Values estimated by a neural network for known or invented materials (not simulated directly).

an ML model of a dielectric-dependent hybrid + SOC run on AgTa0.75Sb0.25O3/LaScO3, coherently strained to (001)-oriented Sr0.5Pb0.5ZrO3 (remark: this method failed a lab check) finished: VBM of AgTa0.75Sb0.25O3 relative to LaScO3 = 0.45 eV
ML-r2SCAN meta-GGA run on Pd2C [P-31m], (10-11) slab finished: workfunction = 4.70 eV
ML-HSE06 hybrid DFT run on InTl3Al2As2P4 [Cmm2], (130) slab, from the bulk band edges finished: IP = 5.09 eV
an ML model of a dielectric-dependent hybrid + SOC run on PbZr0.25Sn0.75O3/PbHfO3, coherently strained to (001)-oriented SrTiO3 (remark: this method failed a lab check) finished: VBM of PbZr0.25Sn0.75O3 relative to PbHfO3 = -0.18 eV
ML-r2SCAN meta-GGA run on P in Cu at 600 K finished: free energy of grain boundary segregation = -0.86 eV
ML-r2SCAN+rVV10 run on GaMg3As3 [Pnma] finished: incompressibility = 59 GPa
ML-r2SCAN meta-GGA run on melt-quenched amorphous Ba53N32W15 (remark: a learned potential made the glass; the modulus is about 15% above a fully relaxed glass's) finished: tensile modulus = 23.7 GPa
ML-r2SCAN+rVV10 with HSE06 band edges run on Sb2Te3(0001) (R-3m)/BaTiO3(100) (P4mm) interface finished: VBM of Sb2Te3 relative to BaTiO3 = 2.17 eV
ML-HSE06 hybrid DFT run on Nd3YGe2Te8 [P3] finished: ε_inf = 11.4
ML-HSE06 hybrid DFT run on TaCoBa2O6 [Fm-3m], Re_Ta center (remark: further charges may be stable) finished: (1+/0) level relative to the valence band maximum = 2.46 eV
ML-DFT (PBEsol) run on Ga2SnO4 [Pnma], (010) slab finished: surface energy per unit area = 0.52 J/m^2
ML-r2SCAN+U run on HfNaFr2O4 [Cc] finished: ΔHf = -2.23 eV per atom
ML-r2SCAN meta-GGA run on PbSc3 [Immm] finished: incompressibility = 65 GPa
ML-HSE06 + SOC run on GaAs0.5625P0.4375/Hg0.0625Zn0.9375Se, coherently strained to (001)-oriented GaAs (remark: this method failed a lab check) finished: CBM of Hg0.0625Zn0.9375Se relative to GaAs0.5625P0.4375 = -0.28 eV
ML-r2SCAN with HSE06 band edges run on ordered GeTe0.2Se0.8 [Pm], Ge_i center (remark: further charges may be stable) finished: (1+/0) level relative to the valence band maximum = 0.34 eV
ML-r2SCANh run on CsRa3Ta4As3O21 [P-1] finished: ε_inf = 3.26
ML-r2SCAN+rVV10 run on Pb2In12Sr5Se21S4 [P-1] finished: effective mass of electrons = 0.44 m_0
ML-r2SCAN meta-GGA run on Au3Zr9O4 [P3m1], (11-21) slab finished: workfunction = 3.58 eV
ML-r2SCAN+rVV10 run on Te7H11MnN5O7 [P-1] finished: effective mass of electrons = 1.14 m_0
ML-r2SCAN meta-GGA run on boron in aluminum at 900 K finished: free energy of grain boundary segregation = -0.75 eV
ML-r2SCAN meta-GGA run on Y3GeCo8 [R3m] finished: Drude plasma frequency = 2.52 eV
ML-r2SCAN meta-GGA run on Ba3Si7As4P6 [C2/c] finished: effective mass of electrons = 0.52 m_0
ML-HSE06 hybrid DFT run on lanthanum chromium borate [R32] finished: ε_inf = 3.75
ML-HSE06 hybrid DFT run on LuY4NaO8 [P1] finished: low-frequency dielectric constant = 12.7
ML-r2SCAN meta-GGA run on MnBrF5 [P-1], (100) slab finished: IP = 7.99 eV
ML-r2SCAN+rVV10 with HSE06 band edges run on TiAl(101)/InTaO4(010) (wolframite structure) interface finished: Schottky barrier Φn = 1.09 eV
ML-r2SCAN+rVV10 run on melt-quenched amorphous Si0.81Mg0.19OxNy (N/(N+O) = 0.25) (remark: a learned potential made the glass) finished: mass density ρm = 2.63 g/cm^3
ML-r2SCAN+rVV10 run on melt-quenched amorphous As7Ge50Se18Te25 (remark: a learned potential made the glass) finished: tensile modulus = 33.0 GPa
ML-r2SCAN+rVV10 with HSE06 band edges run on film of RuAl(110) (Pm-3m) on Bi2Te3(0001) (R-3m) (remark: this method failed a lab check) finished: Schottky barrier Φn = -0.60 eV
ML-r2SCAN meta-GGA run on melt-quenched amorphous Ga6Se81Y13 (remark: a learned potential made the glass) finished: DC dielectric constant = 12.4
ML-r2SCAN meta-GGA run on SrO3 [Aea2], (320) slab finished: IP = 4.37 eV
ML-r2SCAN+rVV10 run on amorphous Si63B31La6 oxynitride with 24% N (remark: a learned potential made the glass) finished: tensile modulus = 79 GPa